* CaGaIO₆ [No. 163]: ML-HSE optical dielectric constant 3.2
* RhPSe [No. 198], neutral point defect V_Rh, rhodium chemical potential at its upper limit: ML-r²SCAN formation energy E_f 4.6 eV